Surrogate-model predictions

Q: What does estimated HSE06 give for C at a site normally held by Si in the first coordination shell of one Mn atom in an interstitial position in diamond cubic Si?
A: The binding energy evaluated at mid-gap is 0.07 eV.

Task: estimate the ML-estimated HSE06 result for a single Lu atom replacing Zr with a single N atom replacing O as its nearest neighbour in monoclinic ZrO2 (P21/c).
Answer: binding energy of the -2 complex -0.35 eV